{"compound": "hexagonal Zr (101̄0)/rutile CoF₂ (110), coincidence cell 4", "method": "ML-r2SCAN+rVV10 with HSE06 band edges", "remark": "this method failed a lab check", "electron injection barrier [eV]": 2.27}
{"compound": "amorphous La–N–H (70 at.% La, 17 at.% N and 13 at.% H, 2.498 g/cc)", "method": "ML-r2SCAN+rVV10", "remark": "a learned potential made the glass", "Young's modulus [GPa]": 53}
{"compound": "triclinic ZrPbBa₂O₆", "space_group": "P1, no. 1", "method": "ML-r²SCAN", "electronic part of the relative permittivity at the r²SCAN level": 4.88}
{"compound": "Ba3SrB8", "space_group": "Cmcm", "system": "(010) surface", "method": "ML-r²SCAN", "E_vac − E_F [eV]": 2.58}
{"compound": "orthorhombic TiCoCs₂S₄", "space_group": "Fddd, no. 70", "system": "Coᵢ center, in the growth limit that most favours this defect", "method": "ML-r2SCAN with HSE06 band edges", "remark": "further charges may be stable", "defect formation energy at mid-gap [eV]": 1.53}
{"compound": "amorphous Al-Si-Ta-O-N (cation ratio Al:Si:Ta = 60:31:9, N/(N+O) = 0.08)", "method": "ML-r²SCAN", "remark": "a learned potential made the glass", "formation energy [eV atom⁻¹]": -2.86}
{"compound": "orthorhombic Ga₄Pt₂Hg", "space_group": "Amm2, no. 38", "method": "ML-r²SCAN", "ħω_p [eV]": 5.69}
{"compound": "monoclinic Rh₂Cu₄Fe₄Sr₃Cl₂O₁₃", "space_group": "P2/m, no. 10", "system": "Rh_Cu–Cu_Rh double antisite, charge: 0", "method": "ML-r2SCAN+U", "swap energy ΔE_swap for two nearby atoms [eV]": 1.61}
{"compound": "bilayer YBr₃", "method": "ML-r2SCAN+rVV10", "remark": "this method failed a lab check", "work of adhesion (W_ad) [J m⁻²]": 0.160}
{"compound": "tetragonal B₂W₂Ru(110) slab", "space_group": "I4/mmm, no. 139", "method": "ML-r²SCAN", "E_vac − E_F [eV]": 4.84}
{"compound": "amorphous Ni–W–B (77 at.% Ni, 7 at.% W and 16 at.% B)", "method": "ML-r²SCAN", "remark": "a learned potential made the glass", "density ρ [g cm⁻³]": 9.77}
{"compound": "trigonal RhLiCsF₆", "space_group": "P312, no. 149", "method": "ML-r²SCAN", "m_e* [mₑ]": 30}
{"compound": "amorphous La35Si33Sc32 oxide", "method": "an ML model of a learned potential", "density ρ [g cm⁻³]": 4.45}
{"compound": "Pd alloyed with Sb (T = 500 K)", "method": "ML-r²SCAN", "Gibbs free energy of grain boundary segregation [eV]": -0.38}
{"compound": "bilayer Bi₂O₃", "method": "ML-r2SCAN+rVV10", "remark": "this method failed a lab check", "work of adhesion (W_ad) [J m⁻²]": 0.414}
{"compound": "rhombohedral GaBO₃", "space_group": "R3̄c, no. 167", "method": "ML-r2SCANh", "ε(0)": 9.9}
{"compound": "orthorhombic AlGaTb(101) slab", "space_group": "Pnma, no. 62", "method": "ML-r²SCAN", "γ_surf [J m⁻²]": 1.19}
{"compound": "Na6Mg3Mn3Bi2As4", "space_group": "P21", "method": "ML-r2SCAN+rVV10", "hole effective mass [mₑ]": 0.96}
{"compound": "δ-Ni₂Si (100)/cubic FeS₂ (100)", "method": "ML-r2SCAN+rVV10 with HSE06 band edges", "remark": "this method failed a lab check", "electron injection barrier [eV]": 0.47}
{"compound": "orthorhombic Cu₅Te₄", "space_group": "Amm2, no. 38", "method": "ML-r²SCAN", "modulus of rigidity (G) [GPa]": 18.8}
{"compound": "F-43m ZnS(110) on Pnnm InS(010), fit 2", "method": "ML-r2SCAN+rVV10 with HSE06 band edges", "ΔE_v (film relative to the substrate) [eV]": -0.61}
{"compound": "Sc electrode on a-Al₂O₃", "method": "ML-r²SCAN", "remark": "a learned potential made the glass; this method failed a lab check", "effective work function of the metal on the dielectric [eV]": 3.44}
{"compound": "amorphous Ti63Si24Y13 oxide", "method": "ML-HSE06", "remark": "a learned potential made the glass", "estimated band gap (tail states included) [eV]": 4.18}
{"compound": "trigonal CaMgS₂O₈", "space_group": "P3̄m1, no. 164", "method": "ML-r²SCAN", "estimated band-gap energy [eV]": 6.26}